Ag2SnAs2 in I-42d, neutral Ag monovacancy (V_{Ag}), Ag-rich / ML-r2SCAN+rVV10 / formation energy E_f 0.35 eV
KLaSn3Se5 in R3m, neutral Se monovacancy (V_{Se}), Se-rich / ML-DFT-r2SCAN / formation energy E_f 2.75 eV
PrAgSn in P6_3mc, neutral Sn monovacancy (V_{Sn}), Sn-rich / ML-DFT-r2SCAN / formation energy E_f 3.15 eV
CdIn2Se4 in I-4, neutral Se monovacancy (V_{Se}), Se-rich / ML-r2SCAN+rVV10 / formation energy E_f 2.31 eV